Surrogate-model predictions

Ta6S (001)/ferroelectric orthorhombic HfO2 (110)
functional: ML-predicted r²SCAN+rVV10
remark: this method failed a lab check: work of separation
work of interfacial separation: 2.65 J m⁻²

I4/mmm ZrAl3(001) on R32 Ni3Se2(10-11)
functional: ML-predicted r²SCAN+rVV10
work of interfacial separation: 1.87 J m⁻²

CdP2 (010)/4H SiC (11-20)
functional: ML-predicted r²SCAN+rVV10
work of interfacial separation: 1.32 J m⁻²

Dy (0001)/HoTe (100)
functional: ML-predicted r²SCAN+rVV10
work of interfacial separation: 1.56 J m⁻²

Fe (111)/TiS3 (001)
functional: ML-predicted r²SCAN+rVV10
remark: this method failed a lab check: work of separation
work of interfacial separation: 2.23 J m⁻²

Ti6Ge5 (011)/CoGa (110)
functional: ML-predicted r²SCAN+rVV10
work of interfacial separation: 3.24 J m⁻²

BaNiF6 (10-10)/KAlF4 (001)
functional: ML-predicted r²SCAN+rVV10
work of interfacial separation: 0.2 J m⁻²

P6/mmm YSi2(10-10) on Fd-3m Co3O4(100)
functional: ML-predicted r²SCAN+rVV10
remark: this method failed a lab check: work of separation
work of interfacial separation: 3.9 J m⁻²

Cmcm Zr3AlN(001) on P42/nmc Nb4O5(201)
functional: ML-predicted r²SCAN+rVV10
work of interfacial separation: 2.93 J m⁻²

SrHg (110)/MgAl2O4 (100)
functional: ML-predicted r²SCAN+rVV10
remark: this method failed a lab check: work of separation
work of interfacial separation: 1.77 J m⁻²

HoMg (100)/ZrW2 (110)
functional: ML-predicted r²SCAN+rVV10
work of interfacial separation: 3.56 J m⁻²

I4/mmm Gd2BiO2(103) on P6/mmm TiB2(0001)
functional: ML-predicted r²SCAN+rVV10
work of interfacial separation: 3.07 J m⁻²

P-3m1 PtTe2(0001) on Pnma Sr2Si(100)
functional: ML-predicted r²SCAN+rVV10
remark: this method failed a lab check: work of separation
work of interfacial separation: 0.97 J m⁻²

Pmn21 Ag3PSe4(010) on Pmn21 AgCd2GaS4(010)
functional: ML-predicted r²SCAN+rVV10
work of interfacial separation: 0.71 J m⁻²

Pmmn TaNi3(001) on Fm-3m BaF2(111)
functional: ML-predicted r²SCAN+rVV10
remark: this method failed a lab check: work of separation
work of interfacial separation: 0.7 J m⁻²

Pt2Ge3 (100)/Ba2PbO4 (110)
functional: ML-predicted r²SCAN+rVV10
remark: this method failed a lab check: work of separation
work of interfacial separation: 1.58 J m⁻²

MoSi2 (001)/PrCd (100)
functional: ML-predicted r²SCAN+rVV10
work of interfacial separation: 3.04 J m⁻²

Ir (111)/Mo2C (101)
functional: ML-predicted r²SCAN+rVV10
remark: this method has passed no lab check, and failed one on pairs that react
work of separation (WoS): 4.46 J m⁻²

LaCd (110)/ZrTe (11-20)
functional: ML-predicted r²SCAN+rVV10
work of interfacial separation: 1.57 J m⁻²

Ce (001)/BaSO4 (100)
functional: ML-predicted r²SCAN+rVV10
remark: this method failed a lab check: a work of adhesion's change between two substrates
work of separation (WoS): 0.89 J m⁻²

Ir (110)/InN (10-10)
functional: ML-predicted r²SCAN+rVV10
remark: this method failed a lab check: work of separation
work of interfacial separation: 2.92 J m⁻²

Sn (110)/Te2O5 (100)
functional: ML-predicted r²SCAN+rVV10
remark: this method failed a lab check: work of separation
work of interfacial separation: 1.83 J m⁻²

Be (0001)/Zr5Al3C (10-11)
functional: ML-predicted r²SCAN+rVV10
work of interfacial separation: 3.11 J m⁻²

NbAs (001)/ZrRu (100)
functional: ML-predicted r²SCAN+rVV10
work of interfacial separation: 4.72 J m⁻²